triclinic Ba5SrTe2O12 [#2]; ML-r2SCAN+rVV10; mean electron effective mass: 0.6 electron masses
1L-PdSe2 in contact with VTe2; ML-r2SCAN+rVV10; unrelaxed work of separation: 0.3 J/m²
triclinic Sr5CuIr4O18 [#1]; ML-r2SCAN meta-GGA; formation energy: -1.7 eV per atom
tetragonal MnRu2Ir5 [#139]; ML-r2SCAN, from the Fermi surface; mean plasma frequency: 5.5 eV
hexagonal close-packed W, ruthenium dissolved at low concentration; ML-r2SCAN meta-GGA; heat of solution from its element: 0.4 eV
orthorhombic Zr2AlSi [#38], (0 1 0) facet; ML-r2SCAN meta-GGA; work function: 3.8 eV
monoclinic GaHf6N3 [#11], neutral N monovacancy (V_N), N-rich limit; ML-r2SCAN meta-GGA; formation energy: 3.9 eV
Al0.75Ga0.25N/InP on ZnO(0001); ML-HSE06 + SOC (remark: this method failed a lab check); electron barrier from the first layer into the second: -1.1 eV
BiAgS2 [Pnma], interstitial Ag; ML-r2SCAN+rVV10 with HSE06 band edges (remark: further charges may be stable); transition level above valence band (+1/0): 1.7 eV
Si(111) with a Sc3FeC4 overlayer; ML-r2SCAN with HSE06 band edges (remark: this method failed a lab check); electron barrier: 0.3 eV
orthorhombic MgTa3Nb2 [#65], (1 3 1) facet; ML-r2SCAN meta-GGA; work function: 4.5 eV
Pb(001) on BaO-ended BaTiO3(001) (cubic perovskite structure); ML-r2SCAN+rVV10 (remark: this method failed a lab check); work of separation: 0.4 J/m²
CdTe2 [Pa-3]; ML-GW (G0W0@HSE06); predicted band gap: 1.2 eV
31.6Al2O3–34.2ZrO2–27.6HfO2–6.6SiO2 glass (mol%); ML-r2SCAN meta-GGA (remark: a learned potential made the glass); static dielectric constant: 14
tetragonal BiOF(001) with a hexagonal MgB2(10-10) overlayer; ML-r2SCAN+rVV10 with HSE06 band edges (remark: this method failed a lab check); electron barrier: 0.5 eV
tetragonal CeRh2Si2 [#139]; ML-r2SCAN meta-GGA; formation energy: -1.1 eV per atom